Surrogate-model predictions for known or invented materials.

Calculations on rhombohedral Cu₆F₂Pd₁₅Sn (space group R3̄) with ML-DFT (r2SCAN) yield a ρ(300 K) of 25.5 μΩ-cm.
Calculations on the (101) facet of orthorhombic BLaO₃ (space group Pnma) with ML-DFT (r2SCAN) yield an ionization potential of 5.74 eV.
With ML-DFT (r2SCAN), we obtain for Ca3CoIrO6 (space group P4/nmm) a formation energy per atom of -2.22 eV atom⁻¹.
Calculations on the (112) facet of tetragonal CNbTa (space group P4/nmm) with ML-DFT (r2SCAN) yield a surface energy of 2.85 J m⁻².
Calculations on the CaSnO₃–La₀.₅Y₀.₅LuO₃ heterointerface grown on CaHfO₃(001) with an ML model of a dielectric-dependent hybrid+SOC (remark: this method failed a lab check) yield a valence band offset ΔEv (positive if lower in La₀.₅Y₀.₅LuO₃) of -1.42 eV.
Calculations on the interface between TiNi₂Ga and AlN (101̄0) with ML-DFT (r2SCAN) yield an interfacial energy per unit area (γ_int) of 1.93 J m⁻².
Calculations on a native nitrogen interstitial (Nᵢ) in triclinic C₇H₇BrN₂S (space group P1̄) with ML-hybrid DFT (HSE06) (remark: further charges may be stable) yield a trap level Et − Ev (+/0) of 0.91 eV.
With ML-r2SCAN+rVV10, we obtain for a stack of two NbMoS₄ monolayers (remark: this method failed a lab check) a separation work of 0.379 J m⁻².
With ML-r2SCAN+rVV10, we obtain for Si₀.₄₁Zr₀.₄Mg₀.₁₉O₁.₃₆₂N₀.₂₉₉ glass (remark: a learned potential made the glass) a density ρ of 3.93 g/cm^3.
With an ML model of a dielectric-dependent hybrid+SOC, we obtain for the NaNbO₃–LaGaO₃ heterointerface grown on K₀.₅Ag₀.₅TaO₃(001) (remark: this method failed a lab check) a conduction band offset ΔEc (positive if lower in NaNbO₃) of 2.28 eV.
With ML-DFT (r2SCAN), we obtain for a neutral Y vacancy in YSm2Os3Si9 (space group Fmm2) (Y-rich) a defect formation enthalpy ΔHf of 4.70 eV.
Calculations on tetragonal BrF₄Li (space group P4/nmm) with ML-hybrid DFT (HSE06) yield an estimated electronic band gap of 4.84 eV.
Calculations on tetragonal Ag₅MgSc₄ (space group P4/mmm) with ML-DFT (r2SCAN) yield an intraband plasma frequency of 4.84 eV.
With ML-DFT (r2SCAN), we obtain for tetragonal MgSe (space group P4₂/mmc) (temperature: 300) a directionally averaged lattice thermal conductivity κl at room temperature for a monoisotopic composition (Peierls–Boltzmann equation, r2SCAN) of 9.9 W m-1 K-1.
Calculations on the (100) facet of tetragonal Al₃Ca₂CuPt₉Sb₆ (space group I4mm) with ML-r2SCAN+rVV10 yield a surface energy of 0.99 J m⁻².
Calculations on aluminum replacing magnesium (Al_Mg) in trigonal Bi₄Mg₅Sr (space group P3̄m1) with ML-r2SCAN+rVV10 with HSE06 band edges (remark: further charges may be stable) yield a trap level Et − Ev (0/−) of 0.59 eV.